Predictions of a model fitted to DFT for materials that may not exist (not first-principles results):

MgWMo2Se6 (space group P1) / ML-r2SCAN+rVV10 / valence-band hole effective mass 1.66 m0
c-BN(110)–HfN interface / ML-r2SCAN / interfacial energy 3.37 J m⁻²
EuCd11 (space group I41/amd) / ML-r2SCAN / shear modulus G 27.3 GPa
CaAlAsO5 (space group P2_1/c, no. 14), neutral vacancy on the O sublattice, O-rich growth conditions / ML-r2SCAN / formation enthalpy 2.75 eV
Co24Ru5 (space group I-43m) / ML-PBEsol / shear modulus G 91 GPa
MgFeAl5(101) slab (space group P4/mmm, no. 123) / ML-RPBE / DFT (RPBE) adsorption energy for H* -0.36 eV
Mg7Sc5Te4Ir8 (space group P6_3/mmc, no. 194) / ML-r2SCAN / B0 114 GPa
LaTe(100) [Fm-3m]/HfZrO4(110) [P-1] [baddeleyite (110)] junction / ML-r2SCAN+rVV10 (remark: this method failed a lab check) / W_sep 1.06 J m⁻²
LiNi2Ga (space group Cm, no. 8) / ML-r2SCAN / predicted energy gap 0.00 eV
GaSb/In0.5Al0.125Ga0.375Sb, pseudomorphic on GaSb(001) / ML-HSE06 + spin-orbit coupling (remark: this method failed a lab check) / CBM of the second layer relative to the first layer 0.00 eV
SrSc2O4 (space group Pnma), (101) surface, from the bulk band edges / ML-HSE06 / valence band maximum below the vacuum level 6.68 eV
Cd(10-10)/1L-HfSe2 contact / ML-r2SCAN+rVV10 with HSE06 band edges (remark: this method failed a lab check) / Schottky barrier height for electrons 0.20 eV
monolayer WSi2N4 on Nb(110) / ML-r2SCAN+rVV10 with HSE06 band edges (remark: this method failed a lab check) / Schottky barrier height for electrons 0.53 eV
amorphous Ge45As25Se30 (at.%) / an ML model of a learned potential / ρ 4.73 g/cm³
Ge0.28125Si0.71875/Sn0.03125Si0.96875, pseudomorphic on Si0.03Ge0.97(001) / ML-HSE06 + spin-orbit coupling (remark: this method failed a lab check) / CBM of the second layer relative to the first layer -0.16 eV
SrRh6Sb3P (space group P-6m2, no. 187) / ML-r2SCAN / B0 165 GPa
amorphous Zn39Sb27Se34 (at.%) / ML-r2SCAN with HSE06's shift (remark: a learned potential made the glass; this method failed a lab check) / predicted Tauc band gap 1.04 eV
SrCuSe4 (space group C2/m, no. 12) / ML-r2SCAN+rVV10 / B0 39.0 GPa
Ce2Te5(0001) slab (space group R-3m, no. 166) / ML-r2SCAN / WF 5.43 eV
Ho3Cd8 (space group R-3m, no. 166) / ML-r2SCAN (remark: 4f levels left out) / predicted energy gap 0.00 eV
AgCu4Au3O12 (space group Fmm2, no. 42) / ML-r2SCAN / predicted energy gap 0.00 eV
SrLa3Pt8 (space group R3m, no. 160) / ML-r2SCAN / B0 147 GPa
Zr71La21Cu8 glass (at.%) / ML-r2SCAN (remark: a learned potential made the glass) / ρ 6.53 g/cm³
amorphous Ni36Al33Pb31 oxide / ML-r2SCAN with HSE06's shift (remark: a learned potential made the glass; this method failed a lab check) / predicted Tauc band gap 3.30 eV
amorphous As26Si7Te42Se25 / ML-r2SCAN+D3 (remark: a learned potential made the glass) / energy of formation per atom 0.01 eV per atom
MgMn2Co2SnO8 (space group C2/c, no. 15) / ML-r2SCAN+U / B0 156 GPa
RbCaYH6 (space group P-6, no. 174) / ML-HSE06 / predicted energy gap 4.17 eV
TaPtTe3 (space group R-3m), (12-38) surface / an ML model of the study of adsorption in HSE06 (starting from r2SCAN's structures) / HSE06 adsorption energy of CO -0.66 eV
NaBiO3 (space group R-3, no. 148), H interstitial defect / ML-DD-RSH-CAM (remark: further charges may be stable) / (−1/0) CTL above the VBM 4.06 eV
AgF(0001) slab (space group P6_3/mmc, no. 194), from the bulk band edges / ML-r2SCAN / valence band maximum below the vacuum level 7.07 eV
CoNi6Ge(102) slab (space group P4/mmm, no. 123) / ML-r2SCAN / WF 4.72 eV
CaYCuGa (space group F-43m, no. 216) / ML-r2SCAN / predicted energy gap 0.00 eV